ML-r²SCAN gives Hf10Te5S9 in C2/m a first (lowest) plasmon energy of 19.8 eV.
ML-r²SCAN gives Hf4Zr4C3Se3O2 in R-3m a C11 of 310 GPa.
ML-r2SCAN+rVV10 gives Ba3AlP in C2/m an electronic density of states at the Fermi level N(EF) of 0.332 per eV per atom.
ML-HSE predicts that Ca9Ni2Zn4O14 in C2/m has a n of 1.97.
ML-r2SCAN+rVV10 with HSE06 band edges gives Sn on Sb's site in La3SbS6 in Cmc21 (in the growth that favours it most) (remark: further charges may be stable) a ΔEf(q = +1) with the Fermi energy at the VBM of -0.36 eV.
ML-r²SCAN gives Cs1 F2 O3 Se1 Tm1 in P21/c, monoclinic a C33 of 63 GPa.
ML-r2SCAN shifted to the HSE06 gap gives O12 Rb1 Se2 V3 in P63, hexagonal a coefficient of direct absorption for 589 nm light of 0.0 per μm.
ML-r2SCAN+rVV10 gives F17 Mg1 O2 Sb3 V2 in R-3, rhombohedral an energy change from FM to the most stable non-FM ordering of -2 meV per magnetic atom.
ML-r2SCAN+rVV10 shifted to the HSE06 gap gives Ag3 Cl15 K2 Na1 Y3 in P-1, triclinic a n at 589 nm of 1.78.
ML-r²SCAN gives Cu2 Ni2 Sr4 Zn11 in F-43m, cubic an imaginary dielectric function ε2 (interband only) at 2 eV of 19.1.
ML-r²SCAN predicts that HfTi2Pd in P4/mmm has an electronic density of states at the Fermi level N(EF) of 0.88 per eV per atom.
ML-r2SCAN + SOC predicts that CsLi4GaO4 in Pbca has a spin splitting ΔEVB of 0.00 meV.